Formula	Space group	Functional	Intrinsic resistivity at 300 K [μΩ cm]
KNb6S8	I4/mcm	ML-r2SCAN	196
Rh4Si3Co	I4/mmm	ML-r2SCAN	17
LaGaSi	P-6m2, No. 187	ML-r2SCAN	36
LaMn6Ge2Rh4	I4/mmm	ML-r2SCAN	72
Mo2ZnGa	P1	ML-PBEsol	45
Rh₃CuIn₂	P4/mmm, No. 123	ML-r2SCAN	7
CaLaN4	P4/mmm	ML-r2SCAN	34
Au₅CdZn	P4/mmm, No. 123	ML-r2SCAN	8